Machine-learning estimates for possibly hypothetical materials (not simulated directly):

formula & symmetry & system & method & result \\
\hline
ScRhIrGa & Pmmm & - & ML-r2SCAN meta-GGA & reflectance at the local minimum of the reflection spectrum 45.5 % \\
C$_4$H$_{12}$N$_{14}$O$_2$ & Pm, monoclinic & - & ML-HSE06 hybrid DFT & estimated minimum direct energy gap 4.35 eV \\
C$_{16}$H$_{12}$I$_2$HgN$_4$Se$_2$ & P-1, triclinic & - & ML-r2SCAN+rVV10 & second-order elastic constant C$_{11}$ 19 GPa \\
Al$_2$RhIrSr & P4/nmm, tetragonal & - & ML-r2SCAN meta-GGA & longitudinal sound velocity 4.63 km/s \\
Zn$_2$PAt & I-42d, tetragonal & - & ML-HSE06 hybrid DFT & estimated band gap including spin-orbit coupling 1.82 eV \\
MgNa$_5$SbO$_6$ & P-31c, trigonal & at 300 K & ML-r2SCAN meta-GGA & coherences' conductivity κ$_C$ as a percentage of total lattice thermal conductivity 11.8 \\
Cu$_2$Ni$_2$V & C2/m, monoclinic & - & ML-r2SCAN meta-GGA & degree of spin polarisation at the Fermi energy 6 % \\
GaRbH$_3$ & P-1, triclinic & - & ML-r2SCAN shifted to the HSE06 gap & V$_d$ 19.2 \\